Rough figures, taken from calculations and perturbed at random.

Our approximate r²SCAN estimate of the vacancy formation energy for migration of the W<sub>Ru</sub>–V<sub>Ru</sub> pair in hcp ruthenium is 2.57 eV.
When GdSi in contact with AlN(10-10) (remark: this method failed its lab check; 4f levels left out) is treated with approximate r2SCAN with HSE06 band edges, the hole barrier is 3.12 eV.
Note on R-3c IrF3(10-14) on F-43m AlAs(110): valence offset (film less substrate) with approximate r2SCAN+rVV10 with HSE06 band edges is 0.20 eV.
Going by approximate r2SCAN (VASP, on a learned potential's structure, mesh ang: 24), the segregation energy per defect for a Σ5(210) Cu grain boundary with O at interstitial sites 1 and 2 (2-fold supercell) should be -1.17 eV.
Our approximate r²SCAN estimate of the migration barrier (in all three dimensions) for diffusion of interstitial nitrogen in diamond-cubic germanium (q=+1) (remark: The final single points moved r2SCAN's barrier by -0.13 eV, so it depends on the k-points, or on which electronic state a run finds) is about 0.59 eV.
Modelling the complex formed by a substitutional arsenic impurity and a substitutional nitrogen impurity in carbon (Fd-3m) with approximate r²SCAN, one finds that the binding energy (positive if they attract) (As_C(+1) + N_C(+1) → As_C–N_C(+2)) is -0.8 eV.
For a system consisting of an In<sub>0.0625</sub>Al<sub>0.0625</sub>Ga<sub>0.875</sub>As/GaAs heterostructure (substrate: GaAs(001)), the approximate HSE06 + SOC electron barrier from the first layer into the second is 0.00 eV.
